Estimates for ideal, clean interfaces

formula; functional; remark; work of separation [J/m²]
Fm-3m Co2MnGe(100) on Fd-3m MgAl2O4(100); surrogate r2SCAN+rVV10; this method failed a lab check: work of separation; 2.45
Fm-3m YSb(100) on Pnna GeAsSe(001); surrogate r2SCAN+rVV10; this method failed a lab check: work of separation; 0.37
Pmc21 ScAlN2(010) [wurtzite (10-10)] on P-3m1 MgBr2(0001); surrogate r2SCAN+rVV10; -; 0.46
TbTe(100)/hexagonal CdS(10-10) junction; surrogate r2SCAN+rVV10; this method failed a lab check: work of separation; 0.78
BaNiO3(11-20)/SrCN2(11-20) junction; surrogate r2SCAN+rVV10; -; 0.85
ZrB12(110)/YbIn(110) junction; surrogate r2SCAN+rVV10; -; 3.05
CuAu3(111)/FeNi3(111) junction; surrogate r2SCAN+rVV10; -; 3.23
Ti5Se4(100)/Rb2SnCl6(111) junction; surrogate r2SCAN+rVV10; this method failed a lab check: work of separation; 0.48